These calculated values have been blurred a little, so none is exact

| Compound | Symmetry | System | Theory | Remark | Result |
|---|---|---|---|---|---|
| monoclinic zirconium oxide | P2₁/c | diffusion of interstitial Hf, q=+2 | approximate r2SCAN meta-GGA | - | migration barrier (along [1 0 0]) 2.47 eV |
| TiO2 | I41/amd | Cl migration by the interstitial mechanism, anatase, charge +1 | approximate r2SCAN meta-GGA | - | migration barrier (within the (0 0 1) plane) 0.82 eV |
| CdTe (cadmium(II) telluride) | - | diffusion of interstitial Ru, q=+2, unpaired electrons: 4 | approximate r2SCAN meta-GGA | The search reached its limit of time before it had tried every likely hop, so a lower path is likelier than usual | migration barrier (in all three dimensions) 0.11 eV |
| Al2O3 | C2/m | Hf migration by the vacancy mechanism, θ-phase, on Al's site, paired with a vacancy of Al, charge -2 | approximate HSE06 hybrid DFT | - | migration barrier (along [0 1 0]) 2.04 eV |
| monoclinic hafnium dioxide | P2₁/c | diffusion of interstitial S, q=-2 | approximate r2SCAN meta-GGA | r2SCAN's barrier changed by +0.62 eV from the smaller supercell to the larger, so it may not be converged in the cell's size; The r2SCAN search in 240 sites also met a path whose top is at only about 1.2 eV | migration barrier (within the (1 0 0) plane) 1.59 eV |
| zircon-type ZrSiO₄ | I4₁/amd | diffusion of O-site S via O vacancies, q=0 | approximate HSE06 hybrid DFT | At the highest saddle the closed shell isn't the lowest electronic state | migration barrier (in all three dimensions) 4.23 eV |
| hexagonal lanthanum(III) oxide | P3̄m1 | diffusion of La-site Fe via La vacancies, q=-3, unpaired electrons: 5 | approximate HSE06 hybrid DFT | - | migration barrier (within the (0 0 1) plane) 2.17 eV |
| bulk 2H-tungsten disulphide | P6₃/mmc | diffusion of S-site Se via S vacancies, q=0 | approximate HSE06 hybrid DFT | At the highest saddle the closed shell isn't the lowest electronic state; If the spin changes on the way, to 2 unpaired electrons, the barrier in r2SCAN could be as low as 3.18 eV; If the spin changes on the way, to 2 unpaired electrons, the barrier in HSE06 could be as low as 3.23 eV | migration barrier (within the (0 0 1) plane) 3.86 eV |
| bixbyite yttrium(III) oxide | Ia3̄ | diffusion of Y-site B via Y vacancies, q=-3 | approximate r2SCAN meta-GGA | - | migration barrier (in all three dimensions) 2.43 eV |
| Ga2O3 | C2/m | Sn migration by the interstitial mechanism, β-phase, charge +4 | approximate r2SCAN meta-GGA | r2SCAN's barrier changed by +0.36 eV from the smaller supercell to the larger, so it may not be converged in the cell's size; In r2SCAN a form with the displaced host atom further from the guest, or the host further rearranged, lies up to 0.5 eV below the lowest compact form | migration barrier (along [0 0 1]) 0.8 eV |
| hcp titanium | P6₃/mmc | diffusion of Ti-site Zr via Ti vacancies | approximate r2SCAN meta-GGA | - | migration barrier (in all three dimensions) 0.51 eV |
| GaAs (gallium(III) arsenide) | - | diffusion of interstitial O, q=0 | approximate r2SCAN meta-GGA | - | migration barrier (in all three dimensions) 1.37 eV |
| ordered ferroelectric hafnium zirconate | Pc | diffusion of interstitial Fe, q=+3, unpaired electrons: 1 | approximate HSE06 hybrid DFT | If the spin changes on the way, to 3 unpaired electrons, the barrier in r2SCAN in the smaller cell could be as low as 2.37 eV; If the spin changes on the way, to 5 unpaired electrons, the barrier in r2SCAN could be as low as 2.23 eV; If the spin changes on the way, to 5 unpaired electrons, the barrier in HSE06 could be as low as 2.06 eV | migration barrier (along [1 0 0]) 3.04 eV |
| MgO (magnesia) | - | diffusion of interstitial P, q=+3 | approximate r2SCAN meta-GGA | - | migration barrier (in all three dimensions) 1.52 eV |
| Si (elemental silicon) | - | diffusion of interstitial Ca, q=+2 | approximate HSE06 hybrid DFT | - | migration barrier (in all three dimensions) 1.44 eV |
| SiO2 | P3221 | B migration by the interstitial mechanism, α-quartz, charge -1 | approximate HSE06 hybrid DFT | The r2SCAN search in the smaller supercell gave a path whose top lies 0.4 eV above this path's highest saddle in that same cell | migration barrier (in all three dimensions) 2.68 eV |